# Predictions of a model fitted to DFT for possibly hypothetical materials (not calculations)

formula  theory  work of adhesion W$_{adh}$ for rigid separation [J m-2]
IrO$_2$(110) contact to monolayer MoSe$_2$  ML-r²SCAN+rVV10  0.5
Ga(010) contact to monolayer phosphorene  ML-r²SCAN+rVV10  1.1
monolayer ZrSe2 on CuZn(110)  ML-r²SCAN+rVV10  0.7
CuZn(110) contact to monolayer antimonene  ML-r²SCAN+rVV10  0.9
Ta$_2$Se contact to monolayer MoSSe (Se side down)  ML-r²SCAN+rVV10  0.3
CuZn(110) contact to monolayer MoSe$_2$  ML-r²SCAN+rVV10  0.7
PdTe$_2$ contact to monolayer PtS$_2$  ML-r²SCAN+rVV10  0.3
Mo(111) contact to monolayer SnS$_2$  ML-r²SCAN+rVV10  7.9